Machine-learning estimates, not calculations

At the ML-HSE06 level, a nearest-neighbor pair of interstitial O and C at an O site in bixbyite In2O3 (remark: shallow levels aren't counted) shows a position of the +5/+4 level above the VBM of 0.57 eV.
At the ML-HSE06 level, Sr on Hf's site next to interstitial Cu in HfO2 (space group Pca21) (remark: shallow levels aren't counted) shows a transition level for 0/-1 relative to the VBM of 2.69 eV.
According to ML-HSE06, a complex of substitutional Li on the Al site and N at an interstitial site at nearest-neighbour separation in zinc-blende AlAs (remark: shallow levels aren't counted) has a transition level above valence band (+1/0) of 0.27 eV.
At the surrogate HSE06 level, the Mn_i defect as a nearest neighbour of the S_C substitutional defect in 3C-SiC (remark: shallow levels aren't counted) shows a transition level above valence band (+2/+1) of 1.76 eV.
According to ML-estimated HSE06, the complex formed by substitutional vanadium on the Si site and a Be interstitial defect in zinc-blende GeSi (atomically ordered alloy) (remark: shallow levels aren't counted) has a transition level above valence band (+1/0) of 0.68 eV.
According to surrogate HSE06, a Mn atom at an interstitial site beside Cl substituting for O in monoclinic ZrO2 (remark: shallow levels aren't counted) has a +1/0 ionization level above the VBM of 4.24 eV.
According to estimated HSE06, the nearest-neighbour configuration of the As_Ga substitutional defect and one Sb atom in place of a host Ga atom in β-Ga2O3 (remark: shallow levels aren't counted) has a transition level for +2/0 relative to the VBM of 3.4 eV.
According to estimated HSE06, a single Hf atom replacing Zn and the Zn vacancy side by side in crystalline InGaZnO4, with Ga and Zn ordered in rows (remark: shallow levels aren't counted) has a +1/0 thermodynamic level (from VBM) of 0.62 eV.